Machine-learning estimates, not calculations

With ML-estimated r²SCAN+rVV10, we obtain for P42/nmc HfO2(100) on Cmc21 Zn2PN3(100) a separation work of 1.62 J m⁻².

Calculations on Fm-3m NbN(100) on Pm-3m AuZn(100) with ML-estimated r²SCAN+rVV10 yield a separation work of 2.17 J m⁻².

Calculations on a film of TiSi₂(021) (Cmcm) on cubic Co(111) with ML-estimated r²SCAN+rVV10 yield a separation work of 3.68 J m⁻².

With ML-estimated r²SCAN+rVV10, we obtain for a film of cubic HfW₂(100) on tetragonal NbGa₃(001) a separation work of 4.88 J m⁻².

Calculations on a film of cubic PbTiO₃(110) on rhombohedral KPrO₂(101̄4) with ML-estimated r²SCAN+rVV10 yield a separation work of 0.91 J m⁻².

With ML-estimated r²SCAN+rVV10, we obtain for Pd(001) on ZrSi(210) (FeB structure) (remark: this method has passed no lab check, and failed one on pairs that react) an ideal work of separation (W_sep) of 4.41 J m⁻².

Calculations on Pnma CaTiO3(010) on Fd-3m Ge(110) with ML-estimated r²SCAN+rVV10 yield a separation work of 0.85 J m⁻².

With ML-estimated r²SCAN+rVV10, we obtain for a film of hexagonal Cr₂AlC(0001) on orthorhombic ThS₂(011) (remark: this method failed a lab check: work of separation) a separation work of 2.33 J m⁻².